Predictions of a model fitted to DFT (not first-principles results).

Formula	Symmetry	Theory	Plasma frequency [eV]
La4Y3ScSe8	R-3m, #166	ML-r2SCAN+rVV10	4.85